# Neural-network predictions

## Sc2CuAlS5 [No. 15]
ML-r2SCAN meta-GGA results
average electron effective mass: 0.8 mₑ